## Ru$_{2}$FeGa intermetallic (Fm$\bar{3}$m, #225), (1 0 0) slab
ML-r2SCAN results
E$_{surf}$: 2.77 J/m2

## Ca3MgNb2O9 (P-3m1), neutral O vacancy, O-rich
ML-r2SCAN results
E$_{f}$: 6.11 eV

## indium(II) sulfide (InS) (Fm$\bar{3}$m, #225), (1 1 0) slab
ML-r2SCAN results
meta-GGA (r2SCAN) adsorption energy for *F: -0.25 eV

## non-crystalline Ga-Ti-O-N (cation ratio Ga:Ti = 75:25, N/(N+O) = 0.27)
ML-r2SCAN results
remark: a learned potential made the glass
estimated band gap including tail states: 2.46 eV

## Al$_{0.875}$Ga$_{0.125}$As$_{0.9375}$Sb$_{0.0625}$/AlAs heterojunction grown on InP(001)
ML-HSE06 + spin-orbit coupling results
remark: this method failed a lab check
valence band step from AlAs to Al$_{0.875}$Ga$_{0.125}$As$_{0.9375}$Sb$_{0.0625}$: 0.16 eV

## hexagonal ZnO (10$\bar{1}$0)/kesterite Cu$_{2}$ZnSnS$_{4}$ (001) heterojunction
ML-r²SCAN+rVV10 with HSE06 band edges results
valence band step from Cu$_{2}$ZnSnS$_{4}$ to ZnO: -1.42 eV

## Er$_{3}$Si$_{5}$/BAs (110) metal-semiconductor junction
ML-r²SCAN with HSE06 band edges results
remark: this method failed a lab check; 4f levels left out
electron Schottky barrier: 1.57 eV

## RbNaGeS4 (I-42m)
ML-r2SCAN results
ε$_{elec}$ from r2SCAN: 3.94

## 1L ZrSe$_{3}$ contacted by ZrSiS
ML-r²SCAN+rVV10 results
W$_{ad}$ (unrelaxed): 0.36 J/m2

## AlBa/ZrO$_{2}$ stack, with 2 interfacial O atoms per nm²
ML-r2SCAN results
remark: a learned potential made the glass; this method failed a lab check
eWF: 3.51 eV

## RbGeHP$_{3}$O$_{10}$ (Cmcm, #63)
ML-HSE06 results
high-frequency relative permittivity: 2.45

## calcium dioxide (CaO$_{2}$) (I4/mmm, #139), (1 1 0) slab, from the bulk band edges
ML-HSE06 results
IP: 5.35 eV

## Ga$_{0.1875}$In$_{0.8125}$As/In$_{0.875}$Al$_{0.125}$As$_{0.75}$P$_{0.25}$ heterojunction grown on InP(001)
ML-HSE06 + spin-orbit coupling results
remark: this method failed a lab check
conduction band step from In$_{0.8125}$Ga$_{0.1875}$As to In$_{0.875}$Al$_{0.125}$As$_{0.75}$P$_{0.25}$: 0.25 eV

## non-crystalline Mo–W–B–N (33 at.% Mo, 13 at.% W, 46 at.% B and 8 at.% N)
ML-r2SCAN results
remark: a learned potential made the glass; the modulus is about 15% above a fully relaxed glass's
E: 274 GPa

## C$_{12}$H$_{10}$N$_{2}$O$_{3}$(0 3 2) surface (P$\bar{1}$, #2)
ML-r²SCAN+rVV10 results
IP: 5.54 eV

## lanthanum nickel selenide La$_{5}$NiSe$_{4}$ (I4/mmm, #139), $\mathrm{Va_{Se}}$ (q = 0) defect, selenium chemical potential at its upper limit
ML-r²SCAN+rVV10 results
E$_{f}$: 5.02 eV

## La$_{3}$W/ZrO$_{2}$ stack, with 7 interfacial O atoms per nm²
ML-r2SCAN results
remark: a learned potential made the glass; this method failed a lab check
eWF: 3.49 eV

## Au in Cu at 800 K
ML-r2SCAN results
grain boundary segregation free energy: -0.32 eV

## La$_{4}$AsS$_{2}$(1 1 1) surface (Cmcm, #63)
an ML model of the study of adsorption in HSE06+D4 (starting from r²SCAN's structures) results
E$_{ads}$ of OH (HSE06+D4): -2.74 eV

## a-Ga–Zr–Si (50 at.% Ga, 12 at.% Zr and 38 at.% Si)
ML-r²SCAN with HSE06's shift results
remark: a learned potential made the glass; this method failed a lab check
estimated optical band gap (Tauc): 1.65 eV

## SnZnAsP (I2$_{1}$2$_{1}$2$_{1}$, #24), $\mathrm{Ga_{Sn}}$ defect
ML-r²SCAN with HSE06 band edges results
remark: further charges may be stable
E(-/0) - E$_{VBM}$: 0.01 eV

## LaPt$_{4}$GaAl$_{2}$ intermetallic (R$\bar{3}$m, #166)
ML-r2SCAN results
plasma frequency ω$_{p}$: 4.78 eV

## amorphous SiO$_{2}$–HfO$_{2}$ dielectric stack incorporating a layer of Lu–V–O with cation fractions of 75% Lu and 25% V
ML-r2SCAN results
remark: a learned potential made the glass; this method failed a lab check; the HfO2 is largely crystalline
threshold voltage shift: -0.171 V

## non-crystalline LaTaSiO$_{x}$ (La:Ta:Si = 34:33:33)
an ML model of a learned potential results
density ρ: 5.62 g/cm3